Rough figures, taken from calculations and perturbed at random

monoclinic HfO2 (P21/c), Ta on the Hf sublattice next to Sr at a site normally held by Hf by approximate HSE06 (remark: the host may rearrange around Sr_Hf–Ta_Hf(+2); the host may rearrange around Sr_Hf–Ta_Hf(+1)) -> E(+2/+1) − E_VBM 0.24 eV